Machine-learning estimates, not calculations

{"formula": "monoclinic HfO2", "sg": "P21/c", "case": "scandium substituting for hafnium next to interstitial nickel", "xc": "estimated HSE06", "stabilization energy of the pair in Sc_Hf(-1) + Ni_i(0) → Sc_Hf–Ni_i(-1) [eV]": 0.32}